# Predictions of a model fitted to DFT for real and hypothetical materials (not first-principles results)

Q: What does ML-r2SCAN give for V_N^0 in cubic Sc4As3N (No. 215) (N-rich chemical potentials)?
A: The formation enthalpy is 4.01 eV.

Task: estimate the ML-r2SCAN result for V_O^0 in orthorhombic Ca2TiO4 (No. 62) (O-rich chemical potentials).
Answer: formation enthalpy 6.53 eV

Task: estimate the ML-r2SCAN result for V_Ba^0 in monoclinic BaSi(PO4)2 (No. 12) (Ba-rich chemical potentials).
Answer: formation enthalpy 12.20 eV

Q: What does ML-r2SCAN give for a neutral Hg vacancy in HgGaF5 (C2/c) (Hg-rich)?
A: The formation enthalpy is 5.96 eV.

Q: What does ML-r2SCAN give for V_Gd^0 in tetragonal GdBi2O4Br (No. 123) (Gd-rich chemical potentials)?
A: The formation enthalpy is 13.60 eV.

Task: estimate the ML-r2SCAN result for a neutral Ga vacancy in SrGa2Si2 (P-3m1) (Ga-rich).
Answer: formation enthalpy 1.49 eV

Q: What does ML-r2SCAN give for V_O^0 in rhombohedral Al2Se2O9 (No. 167) (O-rich chemical potentials)?
A: The formation enthalpy is 1.40 eV.

Q: What does ML-r2SCAN give for V_Ca^0 in tetragonal CaHfO3 (No. 142) (Ca-rich chemical potentials)?
A: The formation enthalpy is 9.55 eV.

Q: What does ML-r2SCAN give for a neutral La vacancy in LaCoZn (Pm) (La-rich)?
A: The formation enthalpy is 2.41 eV.

Q: What does ML-r2SCAN give for V_Co^0 in cubic ZrCoRuSn (No. 216) (Co-rich chemical potentials)?
A: The formation enthalpy is 0.24 eV.

Q: What does ML-r2SCAN give for a neutral Fe vacancy in V3Fe3Sn4 (P-3m1) (Fe-rich)?
A: The formation enthalpy is 0.43 eV.

Q: What does ML-r2SCAN give for v_Cu^0 in hexagonal VCu2 (No. 191) (Cu-rich chemical potentials)?
A: The formation enthalpy is 1.52 eV.

Q: What does ML-r2SCAN give for a neutral Ag vacancy in AgPO3 (C2/m) (Ag-rich)?
A: The formation enthalpy is 0.94 eV.

Q: What does ML-r2SCAN give for V_La^0 in hexagonal LaPtFH2 (No. 194) (La-rich chemical potentials)?
A: The formation enthalpy is 5.52 eV.

Q: What does ML-r2SCAN give for V_S^0 in monoclinic Ca3ZnMo4S16 (No. 3) (S-rich chemical potentials)?
A: The formation enthalpy is 0.90 eV.

Task: estimate the ML-r2SCAN+rVV10 result for V_Te^0 in orthorhombic ordered CrTe1.5Se1.5 (No. 31) (Te-rich chemical potentials).
Answer: formation enthalpy 1.02 eV